Machine-learning estimates, not calculations

Within surrogate HSE06, the 1NN complex of C occupying one O site with the In monovacancy in bixbyite In2O3 (Ia-3) (remark: shallow levels aren't counted) is found to have a thermodynamic charge transition level (+3/+2) from the valence band of 2.21 eV.
Interstitial potassium diffusion in ZrO2 (P42/nmc) (tetragonal, charge +1) was studied in surrogate r2SCAN, where its migration barrier equals 1.62 eV.
Within estimated HSE06, Ta on Ge's site next to interstitial Li in alpha-Ge is found to have a binding energy (positive if they attract) (Ta_Ge(+1) + Li_i(+1) → Ta_Ge–Li_i(+2)) of -0.19 eV.
The first-neighbour pair formed by a single As atom replacing B and the O_N substitutional defect in bulk hexagonal BN was studied in ML-predicted HSE06, where its binding energy with the Fermi level at the valence band's top equals -2.67 eV.
Within ML-HSE06, calcium in place of one zirconium atom beside boron on the hafnium site in HfZrO4 (Pc) (an ordered alloy) (remark: shallow levels aren't counted) is found to have a -1/-3 charge-state transition energy above the VBM of 1.78 eV.
Within ML-predicted HSE06, Be on Ga's site next to interstitial Cl in zinc-blende GaAs (remark: shallow levels aren't counted) is found to have a -1/-2 charge-state transition energy above the VBM of 1.16 eV.
Within estimated HSE06, La interstitial [+3] in YOF (R-3m) (rhombohedral) is found to have a migration enthalpy of 2.51 eV.
C on O's site next to F on O's site in rutile TiO2 (P42/mnm) was studied in ML-predicted HSE06, where its complex binding energy with E_F at mid-gap equals -0.19 eV.